Estimated by a model fitted to DFT

D022 NbGa3(001) on top of monoclinic BiVO4(010) by ML-estimated r2SCAN+rVV10 (remark: this method failed a lab check: work of separation) => ideal work of separation 1.4 J/m^2
tetragonal TiAl(001) on top of orthorhombic PdSi(111) by ML-estimated r2SCAN+rVV10 => ideal work of separation 4.2 J/m^2
F-43m AlAs(100) on Pa-3 RuS2(100) by ML-estimated r2SCAN+rVV10 => ideal work of separation 1.7 J/m^2
orthorhombic Ta5B6(010) on top of B20 PdGa(100) by ML-estimated r2SCAN+rVV10 => ideal work of separation 3.3 J/m^2
hexagonal Cr2AlC(0001) on top of monoclinic BiSe2(100) by ML-estimated r2SCAN+rVV10 (remark: this method failed a lab check: work of separation) => ideal work of separation 3.1 J/m^2
I-42m V3S(101) on P3221 SiO2(10-10) by ML-estimated r2SCAN+rVV10 (remark: this method failed a lab check: work of separation) => ideal work of separation 2.9 J/m^2
hexagonal Be(0001) on top of Pu2C3-type Y2C3(110) by ML-estimated r2SCAN+rVV10 => ideal work of separation 2.4 J/m^2
monoclinic HgCdO2(11-1) on top of tetragonal Sr4P2O(001) by ML-estimated r2SCAN+rVV10 => ideal work of separation 1.4 J/m^2
trigonal BaMg2Bi2(0001) on top of trigonal GaAsO4(0001) by ML-estimated r2SCAN+rVV10 => ideal work of separation 2.1 J/m^2
Pm-3m PrCd(110) on Cmce CoGe2(201) by ML-estimated r2SCAN+rVV10 => ideal work of separation 2.5 J/m^2
P63/mmc MnTe(0001) on Fm-3m Be2C(111) by ML-estimated r2SCAN+rVV10 => ideal work of separation 0.4 J/m^2
monoclinic Ir4Si5(100) on top of cubic NbRuSb(110) by ML-estimated r2SCAN+rVV10 (remark: this method failed a lab check: work of separation) => ideal work of separation 2.8 J/m^2
rhombohedral CaPdF6(11-20) on top of trigonal CaMg2As2(0001) by ML-estimated r2SCAN+rVV10 => ideal work of separation 2.6 J/m^2
Chevrel-phase Mo3Te4(11-20) on top of α-Pt2Si(100) by ML-estimated r2SCAN+rVV10 => ideal work of separation 1.1 J/m^2
C15 ScNi2(111) on top of tetragonal MoO2(101) by ML-estimated r2SCAN+rVV10 => ideal work of separation 3.6 J/m^2
2H-AgAlO2(10-10) on top of cubic CsF(100) by ML-estimated r2SCAN+rVV10 => ideal work of separation 0.3 J/m^2